Estimates for ideal, clean interfaces

- C49 ZrSi2(010)/body-centered cubic Na(100) junction: ML-r²SCAN+rVV10 work of separation 1.2 J/m²
- hexagonal Zn(0001)/GaSe(0001) (P63/mmc) junction: ML-r²SCAN+rVV10 (remark: this method failed a lab check: work of separation) work of separation 0.4 J/m²
- cubic ZrIr3(100)/cubic Yb(100) junction: ML-r²SCAN+rVV10 work of separation 3.4 J/m²
- rhombohedral ZnPdF6(01-12)/hexagonal LiO(11-20) junction: ML-r²SCAN+rVV10 work of separation 1.8 J/m²